tetragonal Al3Li2NbO8 (space group I-42d, tetragonal); ML-r2SCAN+U; formation energy: -3.03 eV/atom
orthorhombic Pd5Ti3 (space group Pbam, orthorhombic); ML-r²SCAN; formation energy: -0.59 eV/atom
Ta2Cu2IrC (space group Cmcm); ML-r²SCAN; formation energy: -0.38 eV/atom
rhombohedral BiNb2S4 (space group R-3m, rhombohedral); ML-r2SCAN+rVV10; formation energy: -1.05 eV/atom